compound, space group, case, theory, remark, acceptor ionization energy (-/0) [eV]
ordered ZnTe0.5S0.5, "Cm, no. 8", Te-on-Zn antisite (Te_Zn), ML-DD-RSH-CAM, further charges may be stable, 1.58